## TaSiScOxNy glass (Ta:Si:Sc = 69:19:12, O:N = 60:40)
ML-r²SCAN results
remark: a learned potential made the glass
energy of formation per atom: -2.16 eV per atom

## TaNiRe in Pnma
ML-r2SCAN, quasi-harmonic to first order results
direction-averaged linear expansion coefficient αL(300 K) computed with the r2SCAN functional: 6.3 ×10⁻⁶ K⁻¹

## amorphous Bi41Ta29Ti22Pb8 oxide
ML-r2SCAN with HSE06's shift results
remark: a learned potential made the glass; this method failed a lab check
predicted optical band gap Eg from the Tauc plot: 3.80 eV

## SrxPb1−xTiO3 (x = 0.5)/SrHfxSn1−xO3 (x = 0.25) interface, coherently strained to (001)-oriented CaHfO3
an ML model of a dielectric-dependent hybrid+SOC results
remark: this method failed a lab check
conduction band offset of SrHf0.25Sn0.75O3 with respect to Sr0.5Pb0.5TiO3: 1.29 eV

## amorphous Sb26Ge7S62Se5
ML-r2SCAN with HSE06's shift results
remark: a learned potential made the glass; this method failed a lab check
predicted optical band gap Eg from the Tauc plot: 1.91 eV

## (010) Hf6Ta6NbC7 surface in Cmmm
ML-r²SCAN results
work function φ: 3.92 eV

## Fe0.05Si0.62O0.1H0.23 glass (2.115 g/cm3)
ML-r2SCAN+rVV10 results
remark: a learned potential made the glass
elastic modulus: 80 GPa

## RbPd2P2 in C2/c
ML-r²SCAN results
incompressibility: 42.0 GPa

## NbYS4 homobilayer
ML-r2SCAN+rVV10 results
remark: this method failed a lab check
interlayer separation energy: 0.271 J m-2

## B impurity in Ru at T = 550 K
ML-r²SCAN results
grain boundary segregation free energy: -1.67 eV

## α-elemental chromium, dilute Ag solute
ML-r²SCAN results
solution energy relative to the elemental solute: 1.91 eV

## Ag (metallic silver), dilute Hf solute
ML-r²SCAN results
solution energy relative to the elemental solute: 0.55 eV

## YPdSb in F-43m, substitutional W impurity at the Sb site
ML-HSE results
remark: further charges may be stable
transition level ε(0/-) measured from the VBM: 0.13 eV

## CsK2Na4Cu2BiP2 in Pm
ML-r2SCAN+rVV10 results
hole effective mass mh*: 1.08 m_0

## SiTaOxNy glass (Si:Ta = 76:24, O:N = 80:20)
ML-HSE results
remark: a learned potential made the glass
predicted band gap (tail states included): 3.57 eV

## HfGaAl2 in P4/mmm
ML-r²SCAN results
predicted Eg: 0.00 eV

## RbLiSO4 (lithium rubidium sulphate) in Pna21, (110)-oriented surface
ML-r²SCAN results
E_vac − E_VBM: 5.93 eV

## K3RuH7 in P42/mnm
ML-r²SCAN results
CBM effective mass: 0.99 m_0

## Na2LaGdGe2Se8 in C2/c
ML-HSE results
high-frequency dielectric constant ε∞: 5.81

## film of CuPd(110) on LaScO3(001)
ML-r2SCAN+rVV10 with HSE06 band edges results
electron barrier height: 2.93 eV

## film of Tl(0001) on TiO2-terminated BaTiO3(001)
ML-r2SCAN+rVV10 results
remark: this method failed a lab check
work of separation (WoS): 0.73 J m-2

## Al8Cd2Se7S7 in Pmn21, S-on-Al antisite defect
ML-HSE results
remark: further charges may be stable
transition level ε(+/0) measured from the VBM: 0.79 eV

## NaLuO3·H2O in P21/m, (100) surface
ML-r2SCAN+rVV10 results
E_vac − E_VBM: 4.68 eV

## amorphous Si71Ba18Al11 oxynitride with 25% N
ML-r2SCAN with HSE06's shift results
remark: a learned potential made the glass; this method failed a lab check
predicted optical band gap Eg from the Tauc plot: 5.34 eV

## amorphous Ge28Ni46Sb4Se22
ML-r2SCAN+rVV10 results
remark: a learned potential made the glass
density: 6.62 g cm⁻³

## Cs5Hf6V4As6Au4O5 in P3m1
ML-r²SCAN results
incompressibility: 59 GPa

## (100) ZnMgF4 surface in Cmmm, from the bulk band edges
ML-r2SCAN+U results
E_vac − E_VBM: 9.69 eV

## TaN(110)/1L MoSSe (S side down) junction
ML-r2SCAN+rVV10 results
work of separation without relaxation: 1.85 J m-2

## Nd2WO6 in Pbcm, (111) surface
ML-r2SCAN+U+rVV10 results
surface formation energy: 1.16 J m-2

## Y4Ir3Ge in Pmm2, neutral Ir vacancy, iridium chemical potential at its upper limit
ML-r²SCAN results
defect formation enthalpy ΔHf: 1.25 eV

## Li4Fe4CoAs5 in P4/n, (100) surface
ML-r²SCAN results
work function φ: 3.85 eV

## Y8SiTe4S3 in R-3m
ML-HSE results
predicted Eg: 0.00 eV